Note: every value here is a machine-learned estimate of the named method's result; none was calculated or measured. Some random noise has been added.

At the ML-predicted HSE06 level, the association energy (energy released on pairing, with all species neutral) for the W_Zn substitutional defect with the Ti interstitial as its nearest neighbour in zinc-blende ZnS is 2.4 eV.
The work of separation (relaxed, with the impurity staying on whichever surface gives the lower energy) for the NiAl(110)/molybdenum disilicide-type MoSi2(001) interface with 2/3 ML of Si (remark: this method has passed no lab check, and failed one on pairs that react), according to ML-predicted r2SCAN+rVV10, is about 2.4 J/m².
ML-predicted r2SCAN puts the segregation energy (best interface site versus semiconductor bulk, negative values favour pile-up) for an extra H atom between lattice sites in the interfacial region of TiPt8/Si(110) (remark: an idealized interface) at -1.1 eV.
When an extra Cl atom between lattice sites placed at the NiSi (MnP type)-on-Ge(111) interface (remark: an idealized interface) is treated with ML-predicted r2SCAN, the interface segregation energy is -3.1 eV.
With the ML-predicted r2SCAN functional, the best-site segregation energy (interface minus semiconductor interior) for a single Sb atom replacing Si at the Si(001) face beneath a layer of Mo3Ge (A15) (remark: an idealized interface) works out to -1.1 eV.
Here the interfacial segregation energy (energy at the preferred interface site, taking the semiconductor interior as zero) for B substituting for Si sitting between the Lu film and the SiGe(110) surface (remark: an idealized interface) is given by ML-predicted r2SCAN as -1.1 eV.
Going by ML-predicted HSE06, the binding energy (cost of moving the two defects far apart, all species neutral) for the nearest-neighbour configuration of B at an interstitial site and substitutional H on the O site in bixbyite In2O3 should be -0.14 eV.
The ML-predicted r2SCAN+rVV10 data give the interfacial work of separation for the La(111)/anti-rutile-type Ti2N(101) junction incorporating B at an areal density of 4.4 nm^-2 (remark: this method has passed no lab check, and failed one on pairs that react) as 2.86 J/m2.
ML-predicted HSE06 predicts the association energy (energy released on pairing, with all species neutral) for the Cr_i defect captured by the V_Ga defect in zinc-blende GaSb to be about 2.57 eV.
The ML-predicted r2SCAN data give the interface segregation energy (referenced to the dopant inside the semiconductor, negative if the best interface site attracts it) for a single Si atom replacing Ge at the buried interface of FeGe-covered Ge(110) (remark: an idealized interface) as -0.28 eV.
Q: What is the ML-predicted r2SCAN interfacial dopant segregation energy for an interface between HfMo2 and Si(001) containing Te at a site normally held by Si (remark: an idealized interface)? A: -3.1 eV.
